Neural-network predictions for materials that may not exist (not simulated directly).

YCu2 on InGaAs2(001)
functional: ML-r²SCAN with HSE06 band edges
remark: this method failed a lab check
electron barrier: -0.4 eV

Ag3Sb on AlN(0001)
functional: ML-r²SCAN with HSE06 band edges
remark: this method failed a lab check
electron barrier: 2.0 eV

lanthanum monosulfide/indium phosphide (001) interface
functional: ML-r²SCAN with HSE06 band edges
remark: this method failed a lab check
electron barrier: 0.3 eV

Zr₃Si₂/gallium nitride (101̄0) interface
functional: ML-r²SCAN with HSE06 band edges
remark: this method failed a lab check
electron barrier: 0.8 eV

VCoSi/AlGaAs₂(001) interface
functional: ML-r²SCAN with HSE06 band edges
remark: this method failed a lab check
electron barrier: 1.0 eV

Pt₃Sn/SiGe(110) interface
functional: ML-r²SCAN with HSE06 band edges
remark: this method failed a lab check
electron barrier: 0.8 eV

AuSn/silicon(110) interface, with segregated Sr
functional: ML-r²SCAN with HSE06 band edges
remark: this method failed a lab check
electron barrier: 0.6 eV

Sc2Sb on ZnO(000-1)
functional: ML-r²SCAN with HSE06 band edges
remark: this method failed a lab check
electron barrier: 0.0 eV